Approximate values: calculated results with some random noise added.

Approximate r²SCAN puts the complex binding energy (isolated defects minus complex) for Si_Ga• + Zn_Ga× ⇌ (Si_Ga-Zn_Ga)• for Si on Ga's site next to Zn on Ga's site in β-Ga2O3 (C2/m) at about 0.64 eV.
The short answer is that the approximate HSE complex binding energy (isolated defects minus complex) for P_Si• + Va_C•• ⇌ (P_Si-Va_C)••• for a defect pair of a vacant C site and a P-on-Si substitution (Va_C–P_Si) in β-silicon carbide is about -0.79 eV.
For the complex binding energy (isolated defects minus complex) for Al_Si′ + K_i• ⇌ (Al_Si-K_i)× for a defect pair of an interstitial K atom and an Al-on-Si substitution (K_i–Al_Si) in α-quartz silica, the approximate PBE0 value is about 1.59 eV.
For Cl on O's site next to Ga on Al's site in alpha-Al2O3 (R-3c) (remark: some electrons of Ga_Al(-2) may be the host's own), we find the approximate HSE complex binding energy (isolated defects minus complex) for Cl_O• + Ga_Al′′ ⇌ (Cl_O-Ga_Al)′ to be about 2.1 eV.
For a defect pair of a Si-on-Ga substitution and a Ca-on-Ga substitution (Si_Ga–Ca_Ga) in β-gallium oxide (#12), the complex binding energy (isolated defects minus complex) for Ca_Ga′ + Si_Ga• ⇌ (Ca_Ga-Si_Ga)× at the approximate r²SCAN level of theory is 0.91 eV.
In this work, the complex binding energy (isolated defects minus complex) for Va_Hf• + Va_O•• ⇌ (Va_Hf-Va_O)••• for an oxygen–hafnium divacancy (Va_O–Va_Hf) in hafnium silicate (HfSiO4) (#141) (remark: the host may rearrange around v_Hf–v_O(+3); v_Hf–v_O(+3) may not be converged; the host may rearrange around v_Hf(+1)) at the approximate r²SCAN level is about 0.96 eV.
Based on approximate r²SCAN, the complex binding energy (isolated defects minus complex) for Ge_Al′ + Zn_Al′ ⇌ (Ge_Al-Zn_Al)′′ for Ge on Al's site next to Zn on Al's site in alpha-Al2O3 (R-3c) is estimated at -0.26 eV.
